Estimates for ideal, clean interfaces

ML-estimated r²SCAN+rVV10 run on MgPdF₆(011̄2) grown on BaSb₂O₆(101̄1) finished: work of interfacial separation = 0.74 J/m2
ML-estimated r²SCAN+rVV10 run on NdGa₂(101̄2) grown on HfSi₂(010) finished: work of interfacial separation = 2.66 J/m2
ML-estimated r²SCAN+rVV10 run on Cu(001) on top of SrVO₃(110) (remark: this method has passed no lab check, and failed one on pairs that react) finished: work of separation (WoS) = 1.15 J/m2
ML-estimated r²SCAN+rVV10 run on MoB₂(011̄2) grown on Pt₆Si₅(001) finished: work of interfacial separation = 3.46 J/m2
ML-estimated r²SCAN+rVV10 run on P4/nmm LaCuOS(101) on R-3m CaGa2As2(10-14) finished: work of interfacial separation = 1.29 J/m2
ML-estimated r²SCAN+rVV10 run on Ru(0001) on top of TaN-terminated Ta₂N(112̄1) (remark: this method has passed no lab check, and failed one on pairs that react) finished: work of separation (WoS) = 5.06 J/m2
ML-estimated r²SCAN+rVV10 run on Te₃SeO₈(001) grown on KO(110) finished: work of interfacial separation = 0.52 J/m2
ML-estimated r²SCAN+rVV10 run on BeO₂H₂(001) grown on BaS(100) finished: work of interfacial separation = 0.67 J/m2
ML-estimated r²SCAN+rVV10 run on Zr(101̄0) grown on CaTi₂O₄(021) finished: work of interfacial separation = 3.37 J/m2
ML-estimated r²SCAN+rVV10 run on CoSi(100) grown on P(010) (remark: this method failed a lab check: work of separation) finished: work of interfacial separation = 1.33 J/m2
ML-estimated r²SCAN+rVV10 run on Fm-3m Ag(110) on F-43m LiZnP(110) (remark: this method failed a lab check: work of separation) finished: work of interfacial separation = 1.4 J/m2
ML-estimated r²SCAN+rVV10 run on Pb(111) on Mo2N(101) (anti-anatase structure) (remark: this method has passed no lab check, and failed one on pairs that react) finished: work of separation (WoS) = 1.7 J/m2
ML-estimated r²SCAN+rVV10 run on Pm-3m TaIr3(100) on Amm2 BaTiO3(100) (remark: this method failed a lab check: work of separation) finished: work of interfacial separation = 3.77 J/m2
ML-estimated r²SCAN+rVV10 run on HfC(100) grown on Pr(0001) finished: work of interfacial separation = 2.18 J/m2
ML-estimated r²SCAN+rVV10 run on P63/mmc Ti3Al(10-10) on C2/m TaSb2(20-1) finished: work of interfacial separation = 2.99 J/m2
ML-estimated r²SCAN+rVV10 run on F-43m ZnTe(111)B on P-3m1 CaCd2P2(0001) finished: work of interfacial separation = 0.63 J/m2
ML-estimated r²SCAN+rVV10 run on Hf₂Te(100) grown on BaMoO₄(101) (remark: this method failed a lab check: work of separation) finished: work of interfacial separation = 1.07 J/m2
ML-estimated r²SCAN+rVV10 run on tetragonal YSi₂(001) grown on ScS(100) finished: work of interfacial separation = 1.21 J/m2
ML-estimated r²SCAN+rVV10 run on Fd-3m Bi2Ru2O7(111) on Pnnm Pd2B(110) finished: work of interfacial separation = 1.29 J/m2
ML-estimated r²SCAN+rVV10 run on Cd(0001) grown on cubic ZrO₂(111) (remark: this method failed a lab check: work of separation) finished: work of interfacial separation = 0.52 J/m2
ML-estimated r²SCAN+rVV10 run on Te₂SO₇(010) grown on KSnAs(101̄0) finished: work of interfacial separation = 0.42 J/m2
ML-estimated r²SCAN+rVV10 run on Cu(110) grown on MnSb(101̄1) finished: work of interfacial separation = 2.39 J/m2
ML-estimated r²SCAN+rVV10 run on AlN(101̄0) grown on Ca₂Al₂O₅(010) finished: work of interfacial separation = 2.99 J/m2
ML-estimated r²SCAN+rVV10 run on BAs(110) grown on SrCaSi(100) finished: work of interfacial separation = 0.94 J/m2
ML-estimated r²SCAN+rVV10 run on PtGe(001) grown on TbNiSb(110) (remark: this method failed a lab check: work of separation) finished: work of interfacial separation = 1.96 J/m2
ML-estimated r²SCAN+rVV10 run on HfS₃(001) grown on CuInSe₂(101) finished: work of interfacial separation = 0.2 J/m2
ML-estimated r²SCAN+rVV10 run on KNdTe₂(101̄4) grown on trigonal Si₃N₄(101̄0) finished: work of interfacial separation = 1.35 J/m2
ML-estimated r²SCAN+rVV10 run on Ccce AuSn4(010) on Pmmn CuTe(001) finished: work of interfacial separation = 0.37 J/m2
ML-estimated r²SCAN+rVV10 run on CuS₂(110) grown on cubic PbTiO₃(110) (remark: this method failed a lab check: work of separation) finished: work of interfacial separation = 0.99 J/m2
ML-estimated r²SCAN+rVV10 run on P63/mcm Zr5Al3C(0001) on P63/mmc Sr(0001) finished: work of interfacial separation = 1.73 J/m2
ML-estimated r²SCAN+rVV10 run on KF(100) grown on Cu₃TaS₄(100) finished: work of interfacial separation = 0.61 J/m2
ML-estimated r²SCAN+rVV10 run on TiSi₂(010) [Cmcm] grown on YGa₂(0001) finished: work of interfacial separation = 3.14 J/m2